Estimates, from a fitted model

ML-estimated forbidden gap [electron-volts]
Cs3P0.94As0.06S2Se2: 2.9
K2CdSnS4: 2.8
Al3.84N0.16SiC4: 2.4
Cl3 N1 Pr4 Te3: 2.0
As1 O9 P3: 5.7
Mn0.2Pb1.8O3: 1.8
Rb1.54Cu0.4Ti7.6O16: 2.8
PtS1.9997P0.0003: 0.9
CTeO: 3.7
Li1 S4 Ta1 Zn1: 2.0
CuIn0.5Al0.5S2: 2.3
Ga0.97Fe1.03O3: 2.3
ErP0.5V1.5BiO8: 2.8
Cs2 H4 Hg1 O2 S2: 3.0
Ge1.8Sn1.2N4 (#227): 2.3
H4 Mg1 Na2: 4.9
MgGa1.96Al0.04S4 (C2/c): 3.5
Ag2 F2 O6 Se2 Si1: 3.5
Ag10 Ba9 S20 Sn3: 2.1
In2FeS3.2Se0.8: 1.3
Ga0.84In0.16As0.76Sb0.24: 0.8
Li3 Nb1 S4 (#217): 2.8
Sr1.6229Cd0.1411H2.529I: 3.1
Bi0.98V0.02TaO4: 3.0
Bi13 Rb9 Se24: 0.8
Ga0.88Sb1.12Se0.3: 0.62
Sn0.73TePb0.27: 0.07
Co3 Ir1 O10 P2: 2.8
Ag2HgSn0.75Si0.25S4: 1.6
BaMn2Se2O: 2.0
Sn0.288Pt0.672Co0.01Mo0.03O2: 1.8
S0.96C0.04: 3.1